ML estimates for known or invented materials (not first-principles results):

Calculations on monolayer MoSSe (Se side down) in contact with In (101) with ML-r²SCAN+rVV10 with HSE06 band edges (remark: this method failed a lab check) yield an electron barrier of 0.55 eV.

With ML-HSE06 + spin-orbit coupling, we obtain for the interface of In0.25Al0.25Ga0.5As0.25Sb0.75 with InAlP (In content 75%) on a (110) InAs substrate (remark: this method failed a lab check) an electron barrier from the first layer into the second of -0.36 eV.

Calculations on monolayer GaTe in contact with RuO2 (110) with ML-r²SCAN+rVV10 yield a unrelaxed work of separation of 0.40 J/m².

Calculations on Ni replacing Zn in OSZn2 (I-42d, tetragonal) (at the allowed chemical potentials that minimize its formation energy) with ML-r²SCAN with HSE06 band edges (remark: further charges may be stable) yield a formation energy with Fermi level in mid gap of 0.73 eV.

Calculations on the SrB2N2H10 homobilayer with ML-r²SCAN+rVV10 (remark: this method failed a lab check) yield a work of separation of 0.285 J/m².

With ML-r2SCAN, we obtain for palladium(II) sulfide (Pm-3m, cubic) a predicted band gap of 0.00 eV.

Calculations on MoO3Zn (P42/mbc, tetragonal) with ML-r²SCAN+U yield a hole mass of 2.62 m_e.

With ML-r2SCAN, we obtain for LaSi2 on ZnTe(001) an interface energy of -0.53 J/m².

With ML-r²SCAN+rVV10, we obtain for the (110) face of Si3Ti14Zn3 (I-4, tetragonal) a surface energy of 2.21 J/m².

With ML-r²SCAN+rVV10, we obtain for a neutral vacancy on the Se sublattice in bismuth triselenide (R-3m, rhombohedral) (Se-rich growth conditions) a formation energy of 1.90 eV.

Calculations on BaSi6 on Cd2SeTe(001) with ML-r²SCAN with HSE06 band edges (remark: this method failed a lab check) yield an electron barrier of -0.36 eV.

With ML-r²SCAN+U, we obtain for Cu2GeNiO8W (P1, triclinic) a bulk modulus of 138 GPa.

With ML-r2SCAN, we obtain for AlGaN2 (000-1) contacted by SrSi an interface energy of 1.05 J/m².

With ML-r²SCAN with HSE06 band edges, we obtain for Ta5B6 on GaN(000-1) (remark: this method failed a lab check) an electron barrier of 0.57 eV.

Calculations on As3S12SbSr2 (C2/m, monoclinic) with ML-HSE06 yield a predicted band gap of 1.96 eV.

With ML-r²SCAN+rVV10 with HSE06 band edges, we obtain for the PbO (001)–Au (001) interface an electron barrier of 0.97 eV.

With ML-r²SCAN+rVV10 with HSE06 band edges, we obtain for Pm-3m SrHg(100) on Fm-3m PbTe(100) (remark: this method failed a lab check) an electron barrier of -0.33 eV.

With ML-r²SCAN+rVV10, we obtain for the (110) face of AgCuSe4Zn (I-4, tetragonal) an ionization energy of 5.29 eV.

Calculations on H replacing O in GaNbO6W (P-1, triclinic) with ML-HSE06 (remark: further charges may be stable) yield a transition level above valence band (+1/0) of 1.39 eV.

With ML-DD-r²SCANH with spin-orbit coupling, we obtain for Hf9O21SnTi (P-1, triclinic) a predicted band gap of 3.09 eV.

Calculations on Ca5Pd6Zr6 (P-6m2, hexagonal) with ML-r2SCAN yield a phonon-limited resistivity at 300 K of 110 μΩ cm.

Calculations on selenium trioxide (P21/c, monoclinic) with ML-GW (G0W0@r²SCAN) yield a predicted band gap of 5.19 eV.

Calculations on the (0001) face of Pt2Ra4Se (R-3m, rhombohedral) with ML-r²SCAN+rVV10 yield a work function of 2.70 eV.

Calculations on AlFe3Si2 (Pmmn, orthorhombic) with ML-r2SCAN yield a shear modulus of 126 GPa.

Calculations on Bi16Nb6Se32Ti3 (Immm, orthorhombic) with ML-r²SCAN+rVV10 yield a predicted band gap of 0.00 eV.

With ML-r2SCAN, we obtain for Be8Cd12O5S10Se5 (P42nm, tetragonal) (temperature: 300) a mean lattice thermal conductivity with one isotope of each element at 300 K by the Boltzmann equation in r2SCAN of 3.3 W/(m K).

With ML-r2SCAN, we obtain for crystalline MoWC2 on amorphous HfSiO4 (remark: a learned potential made the glass; this method failed a lab check) an effective work function of 4.53 eV.

Calculations on Ir and O on each other's sites in Ir2O3 (Pbcn) (charge: 0) with ML-r2SCAN yield an energy to exchange two nearby atoms of 5.52 eV.

With ML-r2SCAN, we obtain for CN3Zr5 (P1, triclinic) a predicted band gap of 0.00 eV.

Calculations on As9Ca4Lu7S28Se (P-1, triclinic) with ML-evGW0 yield a predicted band gap of 3.04 eV.

Calculations on CoAl(110) on CaSnO3(001) (orthorhombic perovskite structure) with ML-r²SCAN+rVV10 with HSE06 band edges yield an electron barrier of 0.42 eV.

With ML-HSE06, we obtain for YTaO4 (P4/mmm) a formation energy of -3.26 eV per atom.